Machine-learning estimates, not calculations

surrogate HSE06 gives Ti on Zn's site next to interstitial Li in zinc-blende ZnSe a binding energy of the complex formed via Ti_Zn(0) + Li_i(+1) → Ti_Zn–Li_i(+1) of 0.16 eV.

ML-HSE06 predicts that a nearest-neighbor pair of a Zn atom occupying a Si site and F replacing an O atom in Si2N2O [Cmc21] has a binding energy for all-neutral constituents of 5.52 eV.